To the reader: each result here is what a machine-learned model estimates the named functional would give, not a calculation or measurement. Some random noise has been added.

ML-HSE06 | W substituting for In in the first coordination shell of substitutional Cu on the Ga site in InGaAs2 | pairing energy (isolated neutral defects minus neutral pair, positive if bound) | 0.4 eV
For the overall binding energy for a vacancy whose nearest neighbours include one Bi and two B in Si (Fd-3m) (remark: all defects neutral), the ML-HSE06 value is 3.7 eV.
The table lists the ML-HSE06 cluster binding energy (isolated neutral vacancy and dopants minus the neutral cluster) for a vacancy decorated with one In and two Al on adjacent substitutional sites in germanium as 2.23 eV.
Entry for the As-on-O substitution immediately neighbouring the Cl_O substitutional defect in rutile TiO2: ML-HSE06 neutral-state binding energy = about 1.37 eV.
According to ML-r2SCAN, the interface segregation energy (referenced to the dopant inside the semiconductor, negative if the best interface site attracts it) for the S_Ge substitutional defect at the buried interface of Pt2Ge (Fe2P type)-covered Ge(001) (remark: an idealized interface) equals -2.2 eV.
Density functional theory with ML-HSE06 puts the total cluster binding energy for the dopant-decorated vacancy Zn2V in Si (remark: all defects neutral) at about 3.7 eV.
If you need the overall cluster binding energy (all species neutral, positive when more stable than the fully separated parts) for the vacancy-dopant cluster BiMgV in silicon, ML-HSE06 gives about 4.3 eV.
For a system consisting of TaPt3 on Si(110) with the Al_Si substitutional defect at the interface (remark: an idealized interface), the ML-r2SCAN dopant segregation energy (positive if the dopant prefers the semiconductor interior to every interface site) is about -1.8 eV.
Method: ML-HSE06; property: neutral binding energy (referenced to the two isolated neutral defects, positive if pairing is favoured); structure: rutile TiO2 with Bi at a site normally held by Ti sitting right next to substitutional Si on the O site; value: about 3.1 eV.
Here the bulk-to-interface segregation energy for one C atom in place of a host Si atom at the boundary between Si(110) and a film of Al (fcc) (remark: an idealized interface) is given by ML-r2SCAN as -1.1 eV.
Evaluating the binding energy (drop in energy from two distant neutral defects to one neutral pair) for substitutional C adjacent to an extra H atom between lattice sites in germanium with ML-HSE06 gives 1.2 eV.
Entry for the Sb_Al substitutional defect next to one Cu atom in an interstitial position in Al2O3 (C2/m): ML-HSE06 binding energy (drop in energy from two distant neutral defects to one neutral pair) = 0.64 eV.
The entry for the nearest-neighbour configuration of As occupying one F site and the Pt interstitial in CaF2 (Fm-3m) records the ML-HSE06 defect-pair binding energy (all species neutral, positive for attraction) as 6.6 eV.
With ML-HSE06, the defect-pair binding energy for a single O vacancy next to an interstitial Na atom in CeO2 (Fm-3m) (remark: all defects neutral) is 1.07 eV.
